ML-r2SCAN+U gives Sr₂CuO₂F₂ [#173] a conduction-band effective mass of 3.3 m_0.